Neural-network predictions for known or invented materials.

Crystal & Symmetry & Method & Largest principal value of ω_p [eV] \\
\hline
ordered Mg0.5Zn1.5Rh & P4/mmm, No. 123 & ML-r2SCAN meta-GGA & 5.35 \\
FeBi4O8 & R-3m, No. 166 & ML-r2SCAN meta-GGA & 1.38 \\
Ca8Pt2Ir & Cm, No. 8 & ML-r2SCAN meta-GGA & 2.58 \\
La3Pt4Ga7 & C2/m, No. 12 & ML-r2SCAN meta-GGA & 4.25 \\